Values estimated by a neural network for known or invented materials

compound & theory & remark & Young's modulus [GPa] \\
\hline
amorphous Ge$_{0.48}$S$_{0.23}$Te$_{0.16}$As$_{0.13}$ & ML-r2SCAN+rVV10 & a learned potential made the glass & 36.3 \\